formula	symmetry	method	result
Gd3Co2Ge4	C2/m, No. 12	ML-r²SCAN, from the Fermi surface	mean plasma frequency 2.2 eV
Nd2CrB5	Pmma	ML-r2SCAN	energy of formation -0.5 eV/atom